- Ag2Se (silver selenide) (space group No. 62): ML-HSE06 estimated Eg 0.15 eV
- TaTlO2F2 (space group No. 4): ML-HSE06 estimated Eg 4.65 eV
- Np2MnNaTe4 (space group No. 99): ML-HSE06 estimated Eg 0.89 eV
- NaSb5O8 (space group No. 2): ML-HSE06 estimated Eg 3.59 eV
- As2P2S5O5 (space group No. 142): ML-HSE06 estimated Eg 3.92 eV
- Ga2ZnTb3P (space group No. 65): ML-HSE06 (remark: 4f levels left out) estimated Eg 0.00 eV
- BiNSe4 (space group No. 14): ML-HSE06 estimated Eg 1.48 eV
- Mn2HSeBr (space group No. 107): ML-HSE06 estimated Eg 2.88 eV
- HgCu2SiTe4 (space group No. 121): ML-GW (G0W0 from r²SCAN) estimated Eg 0.59 eV
- Be7Si14H10C25N18 (space group No. 119): ML-HSE06 estimated Eg 2.82 eV
- TiAu2K2Te4 (space group No. 132): ML-G0W0 with spin-orbit coupling estimated Eg 1.41 eV
- InAl4La3B8O24 (space group No. 72): ML-HSE06 estimated Eg 6.16 eV